Machine-learning estimates, not calculations

According to estimated HSE06 hybrid DFT, Na incorporated on the Hf sublattice paired with interstitial H in monoclinic HfO2 has a binding energy of the complex (Na_Hf (q = -1) + H_i (q = +1) -> (Na_Hf-H_i) (q = 0), positive = bound) of 0.87 eV. At the ML-predicted HSE06 hybrid DFT level, Be on Si's site next to Ti on C's site in 4H-SiC in P63mc (remark: shallow levels aren't counted) shows a (+2/+1) thermodynamic transition level above the valence band edge of 0.29 eV.